Surrogate-model predictions

crystal; theory; remark; ideal work of separation [J m-2]
cubic RbF (100)/cubic KZnF3 (100) stack; ML-estimated r2SCAN+rVV10; -; 1.4
LiYF4 (112) (scheelite type)–Cu (001) interface; ML-estimated r2SCAN+rVV10; this method failed a lab check: a work of adhesion's change between two substrates; 0.5
I41/amd YSi2(101) on Fm-3m Cu(100); ML-estimated r2SCAN+rVV10; -; 2.5
LaGaO3 (120) (orthorhombic perovskite type)–Pb (001) interface; ML-estimated r2SCAN+rVV10; this method failed a lab check: a work of adhesion's change between two substrates; 0.5